Surrogate-model predictions

Ti5Te4 (110) (I4/m) deposited on HfC (100) (Fm-3m)
functional: ML-predicted r²SCAN+rVV10
interfacial work of separation: 0.86 J m-2

Ni3Sn4 (100) (C2/m) deposited on NiAl (111) (Pm-3m)
functional: ML-predicted r²SCAN+rVV10
interfacial work of separation: 3.36 J m-2